Calculated results with some random noise added

We ran approximate hybrid DFT (HSE06) on Al on the Ga site complexed with the Be interstitial in wurtzite GaN (space group P6_3mc) and found that its binding energy (n-type limit, EF = Ec, energy cost of separating the pair) is 0.05 eV.

When N on O's site next to Zr on Al's site in α-Al2O3 (space group R-3c) is calculated with approximate hybrid DFT (HSE06), the binding energy ((N_O-Zr_Al)⁺ from N_O⁰ + Zr_Al⁺, energy cost of separating the pair) is 0.22 eV.

When Zr on the Si site complexed with a vacant O site in low quartz (SiO2) is calculated with approximate hybrid DFT (HSE06), the binding energy ((Zr_Si-Va_O)⁰ from Zr_Si⁰ + Va_O⁰, energy cost of separating the pair) is -0.09 eV.

When Ba on the Hf site complexed with Ti on the Hf site in monoclinic HfO2 (space group P2_1/c) is calculated with approximate hybrid DFT (HSE06) (remark: the host may rearrange around Ba_Hf–Ti_Hf(0); the host may rearrange around Ba_Hf(0)), the binding energy ((Ba_Hf-Ti_Hf)⁰ from Ba_Hf⁰ + Ti_Hf⁰, energy cost of separating the pair) is 1.36 eV.

We ran approximate hybrid DFT (HSE06) on a substitutional N atom complexed with the H interstitial in Si-I and found that its binding energy (n-type limit, EF = Ec, energy cost of separating the pair) is 1.51 eV.

We ran approximate DFT (r2SCAN) on Cu_i diffusion in β-Ga2O3 (2+ charge state, unpaired electrons: 1) and found that its migration energy (Em) parallel to [0 1 0] is 0.05 eV.